Calculated results with some random noise added

{"compound": "monoclinic HfO2", "system": "1NN complex of In on the Hf sublattice with F at a site normally held by O", "method": "approximate HSE06", "binding energy (positive if they attract) (F_O(+1) + In_Hf(0) → F_O–In_Hf(+1)) [eV]": 0.22}
{"compound": "4H-SiC", "system": "B_Si-C_i complex", "method": "approximate HSE06", "binding energy of the -1 complex [eV]": 2.19}
{"compound": "beta-Ga2O3", "space_group": "C2/m", "system": "Be on the Ga sublattice with Cl substituting for O as its nearest neighbour", "method": "approximate HSE06", "fixed-charge binding energy (q = +1) [eV]": 0.49}
{"compound": "quartz-type GeO2", "system": "single Ge vacancy and F substituting for O on neighbouring sites", "method": "approximate HSE06", "remark": "F_O–v_Ge(-3) may not be converged; F_O–v_Ge can rearrange into a lower defect; v_Ge can rearrange into a lower defect", "binding energy of the complex formed via F_O(-1) + v_Ge(-2) → F_O–v_Ge(-3) [eV]": 3.9}
{"compound": "Hf0.5Zr0.5O2 in hafnia's polar orthorhombic form, with Hf and Zr in alternate (001) planes", "system": "Al on Zr's site next to La on Hf's site", "method": "approximate HSE06", "binding energy (positive if they attract) (Al_Zr(-1) + La_Hf(-1) → Al_Zr–La_Hf(-2)) [eV]": 0.01}
{"compound": "diamond cubic Si", "system": "nearest-neighbor pair of an extra, interstitial Li atom and Pt substituting for Si", "method": "approximate HSE06", "thermodynamic charge transition level (0/-1) from the valence band [eV]": 1.07}
{"compound": "rock-salt MgO", "system": "B_Mg substitution paired with Li substituting for Mg", "method": "approximate HSE06", "energy of the +1/0 transition above the valence band top [eV]": 0.51}
{"compound": "α-Al2O3", "system": "complex of C replacing an O atom and La at an Al site", "method": "approximate HSE06", "remark": "the host may rearrange around C_O–La_Al(+2)", "thermodynamic charge transition level (+2/0) from the valence band [eV]": 3.72}
{"compound": "monoclinic ZrO2", "system": "Ta in place of one Zr atom beside Sc on the Zr site", "method": "approximate HSE06", "binding energy of the +1 complex [eV]": 0.07}
{"compound": "bixbyite Y2O3", "system": "complex of a Hf atom occupying an Y site and the O vacancy", "method": "approximate HSE06", "pair binding energy (Hf_Y(+1) + v_O(0) → Hf_Y–v_O(+1)) [eV]": 0.3}
{"compound": "cubic diamond (C)", "system": "B on C's site next to interstitial H", "method": "approximate HSE06", "complex binding energy, B_C(-1) + H_i(+1) → B_C–H_i(0) [eV]": 2.32}
{"compound": "HfSiO4", "space_group": "I41/amd", "system": "Hf monovacancy with H at an interstitial site as its nearest neighbour", "method": "approximate HSE06", "binding energy with pair and constituents neutral [eV]": 6.64}
{"compound": "anatase TiO2", "system": "empty O lattice site and a vacant O site on neighbouring sites", "method": "approximate HSE06", "remark": "the host may rearrange around v_O–v_O(+3); at or just beyond a band edge in HSE06", "transition level above valence band (+4/+3) [eV]": 3.48}
{"compound": "La2O3", "space_group": "P-3m1", "system": "diffusing Co interstitials, q = 0, hexagonal, unpaired electrons: 1", "method": "approximate r2SCAN", "hopping barrier for long-range diffusion (within the (0 0 1) plane) [eV]": 0.48}
{"compound": "β-Si3N4", "system": "O_N-Si_N complex", "method": "approximate HSE06", "remark": "some electrons of O_N–Si_N(-4) may be the host's own; O_N–Si_N(-4) may not be converged; the host may rearrange around O_N(-3); some electrons of O_N(-3) may be the host's own", "binding energy of the -4 complex [eV]": 0.17}
{"compound": "zinc-blende GaP", "system": "nearest-neighbor pair of an extra, interstitial hydrogen atom and the phosphorus vacancy", "method": "approximate HSE06", "remark": "v_P–H_i can rearrange into a lower defect; v_P can rearrange into a lower defect", "pair binding energy for a Fermi level at the valence band's top [eV]": 0.98}
{"compound": "α-quartz SiO2", "system": "single Al atom replacing Si in the first coordination shell of Al on the Si sublattice", "method": "approximate HSE06", "ε(+1/0) above the valence band maximum [eV]": 0.22}
{"compound": "Si2N2O", "space_group": "Cmc21", "system": "interstitial Mn in charge state 0, orthorhombic, unpaired electrons: 3", "method": "approximate r2SCAN", "remark": "In HSE06 the form with 5 unpaired electrons is 0.12 eV lower, and its own barrier is 0.47 eV", "migration barrier (along [0 0 1]) [eV]": 0.66}
{"compound": "zinc-blende GaSb", "system": "diffusing K interstitials [+1]", "method": "approximate HSE06", "migration barrier (in all three dimensions) [eV]": 1.41}
{"compound": "SnO2", "system": "+3 state of mobile interstitial Fe, rutile, unpaired electrons: 5", "method": "approximate r2SCAN", "migration energy (along [0 0 1]) [eV]": 0.08}
{"compound": "bulk 2H-WS2", "system": "Nb_W-V_W pair", "method": "approximate HSE06", "remark": "Nb_W–v_W(-3) may not be converged", "charge-conserving binding energy for Nb_W(-1) + v_W(-2) → Nb_W–v_W(-3) [eV]": -0.44}
{"compound": "TiC", "space_group": "Fm-3m", "system": "vacancy-mediated silver diffusion, rock-salt, on Ti's site, paired with a vacancy of Ti", "method": "approximate r2SCAN", "remark": "The search reached its limit of time before it had tried every likely hop, so a lower path is likelier than usual; The C atoms round a vacancy of Ti can bond to each other in many ways, of which a search meets only some", "diffusion barrier (in all three dimensions) [eV]": 5.99}
{"compound": "fcc Rh", "system": "interstitial B atom", "method": "approximate r2SCAN", "migration barrier (in all three dimensions) [eV]": 2.09}
{"compound": "crystalline InGaZnO4, with Ga and Zn ordered in rows", "system": "vacant Zn site beside N on the O site", "method": "approximate HSE06", "remark": "N_O–v_Zn(+3) can rearrange into a lower defect; the host may rearrange around N_O–v_Zn(+3); N_O–v_Zn(+2) can rearrange into a lower defect; the host may rearrange around N_O–v_Zn(+2); N_O–v_Zn can rearrange into a lower defect", "transition level above valence band (+3/+2) [eV]": 1.48}